Values estimated by a neural network for materials that may not exist:

ML-DFT-r2SCAN gives amorphous Ge44Mo34P22 oxide (remark: a learned potential made the glass) a static relative permittivity εr of 7.31.